AlMnF5 (C2/c, No. 15) by ML-HSE06 => electronic dielectric constant 2.02
BeGa4S7 (C2/m, No. 12) by ML-r²SCAN => high-frequency dielectric constant ε∞ (r2SCAN) 5.55
Rb2Sr2O3 (P21/c, No. 14) by ML-r²SCAN => high-frequency dielectric constant ε∞ (r2SCAN) 3.16
strontium hydride bromide (P4/nmm, No. 129) by ML-HSE06 => electronic dielectric constant 3.58
CaY2Te2O2 (P1, No. 1) by ML-HSE06 => electronic dielectric constant 5.91
CsRb3Ca4In4Br24 (P21/m) by ML-r²SCAN and r²SCAN+rVV10 => electronic dielectric constant 3.06
K2LiVSe4 (P-1, No. 2) by ML-r²SCAN => electronic dielectric constant 4.88
Rb2Si4Te2O15 (P63/m, No. 176) by ML-r²SCAN => electronic dielectric constant 2.74
BiCuMgS3 (P21/m, No. 11) by ML-HSE06 => electronic dielectric constant 8.3
ordered CaMg0.5Hg0.5Te2 (P3m1, No. 156) by ML-r²SCAN => high-frequency dielectric constant ε∞ (r2SCAN) 6.83
CuBe2AlS4 (Pmn21, No. 31) by ML-r²SCAN => high-frequency dielectric constant ε∞ (r2SCAN) 5.48
RbZnMoF6 (Imma, No. 74) by ML-PBEsol+U => electronic dielectric constant 2.35